Q: What does ML-DFT-r2SCAN give for Se5 Sn1 Y2 Zn1 in Cmc2_1?
A: The G-modulus is 27.0 GPa.

Q: What does ML-DFT-HSE06 give for Ca4 Hf3 O10(105) in I4/mmm (from the bulk band edges)?
A: The ionization potential (IP) is 5.88 eV.